# A fitted model's guesses for possibly hypothetical materials

We ran ML-r²SCAN on amorphous SiO2/HfO2 with an oxide layer of Gd (remark: a learned potential made the glass; this method failed a lab check; the HfO2 is largely crystalline) and found that its change in threshold voltage is -0.446 V. When amorphous SiO2/HfO2 with an oxide layer of 75% Dy and 25% Pr is calculated with ML-r²SCAN (remark: a learned potential made the glass; this method failed a lab check; the HfO2 is largely crystalline), the change in threshold voltage is -0.449 V. We ran ML-r²SCAN on amorphous SiO2/HfO2 with an oxide layer of 50% Al and 50% Ba (remark: a learned potential made the glass; this method failed a lab check; the HfO2 is largely crystalline) and found that its change in threshold voltage is -0.737 V. When (Ac,Y)O<sub>x</sub>-inserted amorphous SiO<sub>2</sub>/HfO<sub>2</sub> (inserted cations: 50% Ac, 50% Y) is calculated with ML-r²SCAN (remark: a learned potential made the glass; this method failed a lab check; the HfO2 is largely crystalline), the change in threshold voltage is -0.518 V. We ran ML-r²SCAN on amorphous SiO<sub>2</sub>/HfO<sub>2</sub> with a dipole layer of Co oxide (remark: a learned potential made the glass; this method failed a lab check; the HfO2 is largely crystalline) and found that its change in threshold voltage is -0.183 V. We ran ML-r²SCAN on amorphous SiO<sub>2</sub>/HfO<sub>2</sub> with a dipole layer of B oxide (3.6×10¹⁴ cations/cm²) (remark: a learned potential made the glass; this method failed a lab check; the HfO2 is largely crystalline) and found that its change in threshold voltage is -0.140 V. When (V,Zr)O<sub>x</sub>-inserted amorphous SiO<sub>2</sub>/HfO<sub>2</sub> (inserted cations: 50% V, 50% Zr) is calculated with ML-r²SCAN (remark: a learned potential made the glass; this method failed a lab check; the HfO2 is largely crystalline), the change in threshold voltage is -0.164 V. When (Ta,Tl)O<sub>x</sub>-inserted amorphous SiO<sub>2</sub>/HfO<sub>2</sub> (inserted cations: 50% Ta, 50% Tl) is calculated with ML-r²SCAN (remark: a learned potential made the glass; this method failed a lab check; the HfO2 is largely crystalline), the change in threshold voltage is -0.667 V.